Surrogate-model predictions (not simulated directly)

With ML-r2SCAN+rVV10 with HSE06 band edges, we obtain for an In-for-Cd substitution (In$_{Cd}$) in BeCdTe$_2$ in I$\bar{4}$2d, no. 122 (at the chemical potential limit most favorable to the defect) (remark: further charges may be stable) a formation energy E$_f$ of the defect with charge 0 for a Fermi level at the top of the valence band of 1.18 eV.

With ML-r2SCAN with HSE06 band edges, we obtain for an O self-interstitial (O$_{i}$) in Hf$_3$Sr$_8$Ge$_5$O$_{24}$ in I4/mmm, no. 139 (at the chemical potential limit most favorable to the defect) (remark: further charges may be stable) a formation energy E$_f$ of the defect with charge 0 for a Fermi level at the top of the valence band of 2.86 eV.

With ML-r2SCAN+rVV10 with HSE06 band edges, we obtain for Hg on the Al site (Hg$_{Al}$) in AlHg$_2$AgTe$_4$ in I$\bar{4}$2m, no. 121 (at the chemical potential limit most favorable to the defect) (remark: further charges may be stable) a formation energy E$_f$ of the defect with charge 0 for a Fermi level at the top of the valence band of 0.80 eV.

With ML-r2SCAN with HSE06 band edges, we obtain for N on the O site (N$_{O}$) in Ba$_2$PO$_3$N in Pnma, no. 62 (at the chemical potential limit most favorable to the defect) (remark: further charges may be stable) a formation energy E$_f$ of the defect with charge 0 for a Fermi level at the top of the valence band of 1.26 eV.

Calculations on a C-for-N substitution (C$_{N}$) in Ga$_{27}$P$_{26}$N in P1, no. 1 (at the chemical potential limit most favorable to the defect) with ML-r2SCAN with HSE06 band edges (remark: further charges may be stable) yield a formation energy E$_f$ of the defect with charge 0 for a Fermi level at the top of the valence band of 1.13 eV.

Calculations on an interstitial H atom (H$_{i}$) in Ti$_3$HfO$_8$ in P$\bar{1}$, no. 2 (at the chemical potential limit most favorable to the defect) with ML-r2SCAN with HSE06 band edges (remark: further charges may be stable) yield a formation energy E$_f$ of the defect with charge 0 for a Fermi level at the top of the valence band of 1.48 eV.

With ML-r2SCAN with HSE06 band edges, we obtain for a Mn-for-Rh substitution (Mn$_{Rh}$) in zinc rhodate in Fd$\bar{3}$m, no. 227 (at the chemical potential limit most favorable to the defect) (remark: further charges may be stable) a formation energy E$_f$ of the defect with charge 0 for a Fermi level at the top of the valence band of 0.38 eV.

Calculations on a Mn-for-Tb substitution (Mn$_{Tb}$) in TbSiO$_3$ in P2$_1$/c, no. 14 (at the chemical potential limit most favorable to the defect) with ML-r2SCAN with HSE06 band edges (remark: further charges may be stable) yield a formation energy E$_f$ of the defect with charge 0 for a Fermi level at the top of the valence band of 1.57 eV.